Machine-learning estimates, not calculations

At the ML-predicted HSE06 level, a nearest-neighbor Mn_i–Mn_i pair in diamond cubic silicon [Fd-3m] shows a binding energy of the complex (neutral pair from neutral constituents, positive if bound) of 1.13 eV.

At the ML-predicted HSE06 level, a nearest-neighbor Si_N–La_Ga pair in wurtzite gallium nitride shows a binding energy of the complex (La_Ga× + Si_N× -> (La_Ga–Si_N)×, positive if bound) of 0.15 eV.

At the ML-predicted HSE06 level, C on O's site next to Ca on Sn's site in rutile SnO2 [P42/mnm] (remark: shallow levels aren't counted) shows a transition level (0/+2) above Ev of 2.45 eV.

According to ML-HSE06, a nearest-neighbor K_i–Cl_C pair in 4H-silicon carbide (remark: shallow levels aren't counted) has a transition level (+3/+4) below Ec of 1.97 eV.